Estimates for ideal, clean interfaces

We ran ML-r2SCAN+rVV10 on the P6₃/mmc Ti₂InN(0001)/Im3̄m Nb(110) interface and found that its work of separation is 4.7 J/m². When the Fm3̄m ScSe(100)/Pbca ZnSb(100) interface is calculated with ML-r2SCAN+rVV10 (remark: this method failed a lab check: work of separation), the work of separation is 0.78 J/m². We ran ML-r2SCAN+rVV10 on Pt3Sn(111) on Ta2C(01−11) (anti-CdI2 structure) (remark: this method has passed no lab check, and failed one on pairs that react) and found that its work of separation is 3.73 J/m². When the R3̄m LiPb(112̄0)/Fd3̄m YRh₂(110) interface is calculated with ML-r2SCAN+rVV10, the work of separation is 2.21 J/m².